Estimated by a model fitted to DFT

Q: What does surrogate hybrid DFT (HSE06) give for a N dopant on an O site complexed with N in an interstitial position in α-quartz SiO2 (space group P3_221)?
A: The pairing energy for neutral pair from neutral constituents (energy released on pairing) is 2.66 eV.

Task: estimate the ML-estimated hybrid DFT (HSE06) result for a B dopant on a C site complexed with a Ge dopant on a Si site in 3C-SiC.
Answer: pairing energy for Fermi energy at mid-gap (energy released on pairing) 0.1 eV

Q: What does ML-estimated hybrid DFT (HSE06) give for a Ta dopant on a Zr site complexed with Fe in an interstitial position in monoclinic ZrO2 (space group P2_1/c)?
A: The pairing energy for Ta_{Zr}^+1 + Fe_{i}^0 → (Ta_{Zr}–Fe_{i})^+1 (energy released on pairing) is 0.17 eV.

Task: estimate the ML-predicted hybrid DFT (HSE06) result for a Ge dopant on an Y site complexed with a La dopant on an Y site in C-type Y2O3.
Answer: pairing energy for Ge_{Y}^-2 + La_{Y}^0 → (Ge_{Y}–La_{Y})^-2 (energy released on pairing) 0.2 eV

Task: estimate the ML-predicted hybrid DFT (HSE06) result for a Ca dopant on a Sn site complexed with Li in an interstitial position in rutile SnO2 (space group P4_2/mnm).
Answer: pairing energy for Ca_{Sn}^0 + Li_{i}^+1 → (Ca_{Sn}–Li_{i})^+1 (energy released on pairing) 0.54 eV

Task: estimate the ML-estimated hybrid DFT (HSE06) result for Au on Si's site next to interstitial Cr in zinc-blende SiGe (space group F-43m) (an ordered alloy).
Answer: pairing energy for Au_{Si}^-1 + Cr_{i}^+1 → (Au_{Si}–Cr_{i})^0 (energy released on pairing) 1.28 eV

Task: estimate the estimated hybrid DFT (HSE06) result for I on O's site next to Mg on Hf's site in monoclinic HfO2 (space group P21/c).
Answer: pairing energy for Fermi energy at the conduction band edge (energy released on pairing) 0.8 eV

Task: estimate the estimated hybrid DFT (HSE06) result for an As dopant on an Al site complexed with an Al vacancy in theta-Al2O3.
Answer: pairing energy for Fermi energy at mid-gap (energy released on pairing) 3.01 eV

Task: estimate the ML-estimated hybrid DFT (HSE06) result for an In dopant on a Ga site complexed with a Si dopant on an O site in monoclinic Ga2O3.
Answer: pairing energy for neutral pair from neutral constituents (energy released on pairing) -0.02 eV

Task: estimate the surrogate hybrid DFT (HSE06) result for Si on Ga's site next to a vacancy of In in InGaZnO4 (space group P2/m) (an ordered alloy).
Answer: pairing energy for Si_{Ga}^+1 + V_{In}^0 → (Si_{Ga}–V_{In})^+1 (energy released on pairing) 0.26 eV

Q: What does ML-hybrid DFT (HSE06) give for a substitutional Be dopant complexed with F in an interstitial position in diamond (C)?
A: The pairing energy for Be_{C}^0 + F_{i}^-1 → (Be_{C}–F_{i})^-1 (energy released on pairing) is 2.65 eV.

Task: estimate the ML-hybrid DFT (HSE06) result for a Ba dopant on a Ga site complexed with a Sn dopant on a Ga site in alpha-GaN.
Answer: pairing energy for neutral pair from neutral constituents (energy released on pairing) 2.63 eV

Task: estimate the ML-estimated hybrid DFT (HSE06) result for interstitial C next to interstitial Li in diamond-cubic Ge (space group Fd-3m).
Answer: pairing energy for C_{i}^-1 + Li_{i}^+1 → (C_{i}–Li_{i})^0 (energy released on pairing) 0.94 eV

Q: What does ML-estimated hybrid DFT (HSE06) give for Cu in an interstitial position complexed with vanadium in an interstitial position in Si-I?
A: The pairing energy for neutral pair from neutral constituents (energy released on pairing) is 0.93 eV.

Q: What does ML-hybrid DFT (HSE06) give for a Zr dopant on an In site complexed with interstitial In in cubic InP (space group F-43m)?
A: The pairing energy for neutral pair from neutral constituents (energy released on pairing) is 0.17 eV.

Q: What does surrogate hybrid DFT (HSE06) give for a C dopant on an O site complexed with a Hf dopant on a Mg site in cubic magnesium oxide (MgO) (space group Fm-3m)?
A: The pairing energy for C_{O}^-2 + Hf_{Mg}^+1 → (C_{O}–Hf_{Mg})^-1 (energy released on pairing) is 1.93 eV.

Task: estimate the ML-predicted hybrid DFT (HSE06) result for Ti on O's site next to interstitial Li in rutile TiO2 (space group P42/mnm).
Answer: pairing energy for neutral pair from neutral constituents (energy released on pairing) 0.18 eV

Q: What does estimated hybrid DFT (HSE06) give for Hf on Ga's site next to interstitial Na in zinc-blende GaP (space group F-43m)?
A: The pairing energy for neutral pair from neutral constituents (energy released on pairing) is -0.04 eV.

Task: estimate the ML-hybrid DFT (HSE06) result for a Sc dopant on a Zn site complexed with Cu in an interstitial position in cubic ZnS.
Answer: pairing energy for Fermi energy at the valence band edge (energy released on pairing) -0.58 eV

Q: What does ML-predicted hybrid DFT (HSE06) give for a N dopant on an As site complexed with F in an interstitial position in cubic GaAs?
A: The pairing energy for Fermi energy at the conduction band edge (energy released on pairing) is 0.34 eV.

Task: estimate the ML-hybrid DFT (HSE06) result for an As dopant on a N site complexed with a Br dopant on a N site in wurtzite AlN.
Answer: pairing energy for neutral pair from neutral constituents (energy released on pairing) 0.27 eV

Task: estimate the ML-hybrid DFT (HSE06) result for a Si dopant on a Sc site complexed with a W dopant on a Sc site in cubic Sc2O3.
Answer: pairing energy for Si_{Sc}^-1 + W_{Sc}^0 → (Si_{Sc}–W_{Sc})^-1 (energy released on pairing) 0.7 eV